Machine-learning estimates, not calculations

Compound; Space group; System; Functional; Result
α-Al2O3; R-3c; Be on Al's site next to interstitial Na; ML-predicted DFT-HSE06; binding energy (> 0 is attractive) for Be_Al¹⁻ + Naᵢ¹⁺ -> (Be_Al-Naᵢ)⁰ 1.01 eV
wurtzite GaN; P63mc; Ni on Ga's site next to a vacancy of Ga; ML-DFT-HSE06; binding energy (> 0 is attractive) for Ni_Ga¹⁻ + V_Ga³⁻ -> (Ni_Ga-V_Ga)⁴⁻ -1.14 eV
polar orthorhombic HfO₂; Pca2₁; C diffusing interstitially, +2 charge state; ML-DFT-r2SCAN; migration barrier 1.09 eV